ML-r2SCAN+U and HSE06 predicts that Cd4Cr2O9 (space group P-4c2, no. 116) has a total IR intensity of 10875 km/mol.
ML-r2SCAN+U and HSE06 gives Be3O8Si2Zn (space group Pmc21, no. 26) a total IR intensity of 11086 km/mol.
ML-r2SCAN and HSE06 gives Ti(TeO3)2 (space group P21/c) a total IR intensity of 13243 km/mol.
ML-r2SCAN predicts that magnesium dititanate (MgTi2O5) (space group Cmcm, no. 63) has a total IR intensity of 11363 km/mol.
ML-r2SCAN predicts that Br2Cl8I6In6Sn5 (space group F-43m, no. 216) has a total IR intensity of 4948 km/mol.
ML-r2SCAN gives Cl2F12Sr7 (space group P-6, no. 174) a total IR intensity of 4437 km/mol.
ML-r2SCAN gives BCa3N3 (space group P4/mmm, no. 123) a total IR intensity of 6472 km/mol.
ML-r2SCAN gives CrO24UY12 (space group P63, no. 173) a total IR intensity of 32762 km/mol.
ML-r2SCAN+rVV10 and r2SCAN predicts that In2O4Pt (space group P21/c, no. 14) has a total IR intensity of 4279 km/mol.
ML-r2SCAN+rVV10 and r2SCAN gives AgCaS4Ta (space group Cmcm, no. 63) a total IR intensity of 2057 km/mol.
ML-r2SCAN+U and HSE06 predicts that Sr3Fe2O4Br2 (space group I4/mmm) has a total IR intensity of 5896 km/mol.
ML-r2SCAN predicts that Zn4BeO5 (space group Cmc21) has a total IR intensity of 5844 km/mol.